According to ML-PBEsol + spin-orbit coupling, tetragonal CaIrP (space group I41md, tetragonal) has an electrical resistivity at 300 K of 67 μΩ cm.

According to ML-PBEsol + spin-orbit coupling, cubic Mn3Pt (space group Pm-3n, cubic) has an electrical resistivity at 300 K of 66 μΩ cm.

According to ML-r²SCAN, trigonal RuTe2 (ruthenium ditelluride) (space group P-3m1, trigonal) has an electrical resistivity at 300 K of 51 μΩ cm.

According to ML-PBEsol + spin-orbit coupling, Cu3Sn (space group Pnma) has an electrical resistivity at 300 K of 10 μΩ cm.

At the ML-GGA-PBEsol level, hexagonal Ti2PN (space group P63/mmc, hexagonal) shows an electrical resistivity at 300 K of 21 μΩ cm.

According to ML-PBEsol + spin-orbit coupling, orthorhombic LaPdGe (space group Immm, orthorhombic) has an electrical resistivity at 300 K of 87 μΩ cm.

According to ML-r²SCAN, orthorhombic FeRe3 (space group Pnnm, orthorhombic) has an electrical resistivity at 300 K of 31 μΩ cm.

According to ML-r²SCAN, cubic La5Ru3Zn2 (space group I213, cubic) has an electrical resistivity at 300 K of 215 μΩ cm.

At the ML-r²SCAN level, Ho2NiSn6 (space group Cmmm) shows an electrical resistivity at 300 K of 18 μΩ cm.

According to ML-GGA-PBEsol, VMnCo2 (space group Fm-3m) has an electrical resistivity at 300 K of 24 μΩ cm.

According to ML-r²SCAN, trigonal Hf6Cu4AuS12 (space group P-3m1, trigonal) has an electrical resistivity at 300 K of 123 μΩ cm.

According to ML-r²SCAN, rhombohedral Ru2ThZn2 (space group R-3m, rhombohedral) has an electrical resistivity at 300 K of 42 μΩ cm.

At the ML-GGA-PBEsol level, tetragonal Ti9N11 (space group P4/mmm, tetragonal) shows an electrical resistivity at 300 K of 53 μΩ cm.

According to ML-GGA-PBEsol, cubic Nb6SiNi (space group P-43m, cubic) has an electrical resistivity at 300 K of 144 μΩ cm.

At the ML-r²SCAN level, cubic BiPtSe (space group P213, cubic) shows an electrical resistivity at 300 K of 51 μΩ cm.

According to ML-r²SCAN, tetragonal Pd8AgAl2 (space group P4222, tetragonal) has an electrical resistivity at 300 K of 11 μΩ cm.